Surrogate-model predictions

[surrogate r2SCAN+rVV10] rhombohedral Ca2PI(0001) on top of monoclinic PbTi3O7(001): interfacial work of separation = 0.24 J/m2
[surrogate r2SCAN+rVV10] rhombohedral Ba3Nb2O8(01-12) on top of tetragonal CuGaS2(101): interfacial work of separation = 0.9 J/m2
[surrogate r2SCAN+rVV10] tetragonal CuAu(110) on top of fcc Ag(100): interfacial work of separation = 2.45 J/m2
[surrogate r2SCAN+rVV10] monoclinic CuAl(11-2) on top of delafossite PtCoO2(01-12): interfacial work of separation = 2.67 J/m2
[surrogate r2SCAN+rVV10] chalcopyrite ZnSnSb2(110) on top of cubic Na2S(110): interfacial work of separation = 0.84 J/m2
[surrogate r2SCAN+rVV10] Pm-3m BaMoO3(110) on Cmce CoGe2(201): interfacial work of separation = 1.1 J/m2
[surrogate r2SCAN+rVV10] tetragonal Hf2Ge(211) on top of hcp Lu(0001): interfacial work of separation = 3.02 J/m2
[surrogate r2SCAN+rVV10] tetragonal CoPt(100) on top of tetragonal BaWO4(101) (remark: this method failed a lab check: work of separation): interfacial work of separation = 0.71 J/m2
[surrogate r2SCAN+rVV10] tetragonal ZrAl3(101) on top of rhombohedral Sr2NBr(10-14) (remark: this method failed a lab check: work of separation): interfacial work of separation = 1.41 J/m2
[surrogate r2SCAN+rVV10] MAX-phase V2GaC(0001) on top of hexagonal Zr3Al3C5(0001): interfacial work of separation = 3.49 J/m2
[surrogate r2SCAN+rVV10] cubic YMg(111) on top of hexagonal Ru(10-11): interfacial work of separation = 3.64 J/m2
[surrogate r2SCAN+rVV10] L12 VRh3(100) on top of antiperovskite Ti3InN(100): interfacial work of separation = 4.64 J/m2
[surrogate r2SCAN+rVV10] orthorhombic Ir2Si(010) on top of rhombohedral ZnTiO3(10-14) (remark: this method failed a lab check: work of separation): interfacial work of separation = 1.28 J/m2
[surrogate r2SCAN+rVV10] rhombohedral NdAlO3(10-14) on top of cubic TiPtSn(110): interfacial work of separation = 1.79 J/m2
[surrogate r2SCAN+rVV10] Pnnm NiSb2(110) on Fm-3m LaH2(110): interfacial work of separation = 1.62 J/m2
[surrogate r2SCAN+rVV10] I4/mcm TiSb2(110) on I4/mmm SnF4(001) (remark: this method failed a lab check: work of separation): interfacial work of separation = 1.34 J/m2